Estimated by a model fitted to DFT

P-3m1 SnS2(0001) on Fd-3m C(111) | estimated r2SCAN+rVV10 | work of separation W<sub>sep</sub>: 1.45 J m-2
P4/nmm TaMoN(001) on Fm-3m KCl(110) | estimated r2SCAN+rVV10 (remark: this method failed a lab check: work of separation) | work of separation W<sub>sep</sub>: 0.54 J m-2
P4/mmm MnPt(101) on P-6m2 ZrTe(10-10) | estimated r2SCAN+rVV10 | work of separation W<sub>sep</sub>: 1.32 J m-2
rhombohedral MoS<sub>2</sub>(0001) on tetragonal Ba<sub>2</sub>OTe(001) | estimated r2SCAN+rVV10 | work of separation W<sub>sep</sub>: 0.36 J m-2
monoclinic CoGe(110) on hexagonal Ti(10-10) | estimated r2SCAN+rVV10 | work of separation W<sub>sep</sub>: 4.7 J m-2
CsCl-type TbZn(110) on fcc Ag(100) | estimated r2SCAN+rVV10 | work of separation W<sub>sep</sub>: 2.21 J m-2
I41/a CaZnF4(001) on R3m KBrO3(11-20) | estimated r2SCAN+rVV10 | work of separation W<sub>sep</sub>: 0.61 J m-2
fcc Al(100) on rhombohedral MgAl<sub>2</sub>Se<sub>4</sub>(0001) | estimated r2SCAN+rVV10 (remark: this method failed a lab check: work of separation) | work of separation W<sub>sep</sub>: 0.25 J m-2
hexagonal Ta<sub>3</sub>AlC<sub>2</sub>(0001) on cubic AlAs(111)B | estimated r2SCAN+rVV10 (remark: this method failed a lab check: work of separation) | work of separation W<sub>sep</sub>: 3.48 J m-2
orthorhombic Nb<sub>2</sub>B<sub>3</sub>(010) on rhombohedral As(0001) | estimated r2SCAN+rVV10 | work of separation W<sub>sep</sub>: 2.43 J m-2
hexagonal BeO(11-20) on cubic ScAuSn(110) | estimated r2SCAN+rVV10 | work of separation W<sub>sep</sub>: 0.62 J m-2
P6422 TaSi2(10-10) on R-3m Ti5Al2C3(0001) | estimated r2SCAN+rVV10 | work of separation W<sub>sep</sub>: 4.1 J m-2
cubic ScSe(100) on cubic KMgF<sub>3</sub>(110) | estimated r2SCAN+rVV10 (remark: this method failed a lab check: work of separation) | work of separation W<sub>sep</sub>: 0.88 J m-2
tetragonal Pd<sub>4</sub>S(100) on orthorhombic Ta<sub>3</sub>N<sub>5</sub>(110) | estimated r2SCAN+rVV10 (remark: this method failed a lab check: work of separation) | work of separation W<sub>sep</sub>: 2.14 J m-2
rhombohedral BaSiF<sub>6</sub>(10-10) on cubic KCl(100) | estimated r2SCAN+rVV10 | work of separation W<sub>sep</sub>: 0.22 J m-2
orthorhombic YGe(010) on rhombohedral Sr<sub>2</sub>NBr(10-14) | estimated r2SCAN+rVV10 (remark: this method failed a lab check: work of separation) | work of separation W<sub>sep</sub>: 1.47 J m-2
AgMg(110) on TaSi2(0001) (C40 structure) | estimated r2SCAN+rVV10 (remark: this method has passed no lab check, and failed one on pairs that react) | work of separation W<sub>sep</sub>: 2.42 J m-2
tetragonal TiAl<sub>3</sub>(001) on zircon-type NbBO<sub>4</sub>(110) | estimated r2SCAN+rVV10 (remark: this method failed a lab check: work of separation) | work of separation W<sub>sep</sub>: 2.24 J m-2
hexagonal GaN(11-20) on chalcopyrite MgGeP<sub>2</sub>(100) | estimated r2SCAN+rVV10 | work of separation W<sub>sep</sub>: 1.27 J m-2
cubic LaB<sub>6</sub>(111) on tetragonal NbP(101) | estimated r2SCAN+rVV10 | work of separation W<sub>sep</sub>: 1.82 J m-2
P63/mmc Ti3AlC2(0001) on I41md NbAs(101) | estimated r2SCAN+rVV10 | work of separation W<sub>sep</sub>: 3.7 J m-2
fcc Au(100) on monoclinic Pb<sub>2</sub>O<sub>3</sub>(10-1) | estimated r2SCAN+rVV10 (remark: this method failed a lab check: work of separation) | work of separation W<sub>sep</sub>: 1.04 J m-2
P212121 ZnO2H2(001) on Pbca PdS2(001) | estimated r2SCAN+rVV10 | work of separation W<sub>sep</sub>: 0.31 J m-2
fcc Pt(100) on antiperovskite Ti<sub>3</sub>AlN(110) | estimated r2SCAN+rVV10 | work of separation W<sub>sep</sub>: 6.82 J m-2
orthorhombic ScGe(010) on kesterite Cu<sub>2</sub>ZnSnS<sub>4</sub>(001) | estimated r2SCAN+rVV10 (remark: this method failed a lab check: work of separation) | work of separation W<sub>sep</sub>: 2.02 J m-2
hexagonal Tm(10-11) on rock-salt HgPo(110) | estimated r2SCAN+rVV10 | work of separation W<sub>sep</sub>: 2.79 J m-2
cubic CoAl(110) on hexagonal NbN(10-12) | estimated r2SCAN+rVV10 | work of separation W<sub>sep</sub>: 3.69 J m-2
cubic Co<sub>2</sub>MnGa(110) on orthorhombic YSi(111) | estimated r2SCAN+rVV10 | work of separation W<sub>sep</sub>: 2.88 J m-2
rhombohedral LiPb(11-20) on α-MoGe<sub>2</sub>(001) | estimated r2SCAN+rVV10 | work of separation W<sub>sep</sub>: 1.87 J m-2
cubic YZn(110) on cubic YMg(100) | estimated r2SCAN+rVV10 | work of separation W<sub>sep</sub>: 2.01 J m-2
tetragonal HfSiS(001) on FeB-type ZrGe(010) | estimated r2SCAN+rVV10 | work of separation W<sub>sep</sub>: 1.29 J m-2
F-43m AlP(110) on I-42d CuAlSe2(110) | estimated r2SCAN+rVV10 | work of separation W<sub>sep</sub>: 1.73 J m-2